Estimates, from a fitted model

<!-- the cesium vanadium iron selenide Cs6V2Fe4Se17 ML-estimated highest phonon frequency: 340 wavenumbers -->